Estimated by a model fitted to DFT

Crystal & Functional & Remark & Interface separation energy [J m-2] \\
\hline
I4₁/amd Mo₂N(001) on an I4/mmm Bi₂O₂Se(112) substrate & ML-r2SCAN+rVV10 & this method failed a lab check: work of separation & 1.8 \\